Estimated by a model fitted to DFT

- Pm3̄m RuAl(100)/P2₁/c Pd₇Se₂(101̄): ML-r2SCAN+rVV10 work of separation (WoS) 3.93 J/m²